Surrogate-model predictions

NbSb2(001) (C2/m)/WN(10-10) (P-6m2) junction by ML-estimated r²SCAN+rVV10 => work of separation 2.36 J/m²
Bi(01-12) (R-3m)/Sn(110) (I41/amd) junction by ML-estimated r²SCAN+rVV10 => work of separation 0.84 J/m²